Approximate values from a learned model for known or invented materials

When CeOF [P4/nmm] is calculated with ML-r2SCAN+U and HSE06, the static relative permittivity is 15.6. When PbZr0.75Ti0.25O3/SrSnO3 on SrZrO3(001) is calculated with an ML model of a dielectric-dependent hybrid with spin–orbit coupling (remark: this method failed a lab check), the valence band lineup (PbZr0.75Ti0.25O3 measured from SrSnO3) is 1.39 eV. We ran ML-r2SCAN meta-GGA on Ta2MnCr2PtW3 [P4/mmm, no. 123] and found that its incompressibility is 252 GPa. When Bi4W2TeO15 [C2/c, no. 15] is calculated with ML-r2SCAN+U, the effective mass of holes is 2.91 m_0.